Estimates, from a fitted model

# ML-estimated elastic constant C11 [GPa]; ML-estimated volume per atom [Å³/atom]
S0.9Se0.1 = 15.7 25.6
Cu12La2Ta3 = 170 15.65
SiW3 = 547 14.74
CrPd = 259 14.20
Co0.7Bi0.3S2 = 166 17.27
Ca4CuO5 = 201 12.90
La1.91Ta3Sb5.09 = 156 24.6
Co0.87Ni0.13 (Fm-3m, no. 225) = 246 11.16
Al0.8Co6.07Fe0.25W0.88 = 288 11.50
BaHfO6Y2 = 266 14.39
Al3F11Zn = 146 11.20
Al4Si3 = 138 19.13
Ag9Al4 = 149 16.43
Mn0.68Co3.32 (Im-3m, no. 229) = 221 11.63
LaIn12Rh4 = 151 21.7
Ba2F9KPb = 72 16.63